Calculated results with some random noise added

monoclinic HfO2 in P21/c, vacancy of O next to a vacancy of O by approximate HSE -> binding energy E_b ((V_O–V_O)⁺² formed from V_O⁺¹ + V_O⁺¹, positive = bound) 0.1 eV
diamond cubic Si in Fd-3m, In on Si's site next to Sb on Si's site by approximate HSE -> binding energy E_b (E_F at the CBM, positive = bound) 0.66 eV
wurtzite AlN in P63mc, Mg on Al's site next to a vacancy of Al by approximate HSE (remark: Mg_Al–v_Al can rearrange into a lower defect; v_Al can rearrange into a lower defect) -> binding energy E_b (E_F at midgap, positive = bound) -0.56 eV
corundum (Al2O3), pair made of Cl on the O site and Mg on the Al site by approximate HSE -> binding energy E_b ((Cl_O–Mg_Al)⁰ formed from Cl_O⁺¹ + Mg_Al⁻¹, positive = bound) 0.66 eV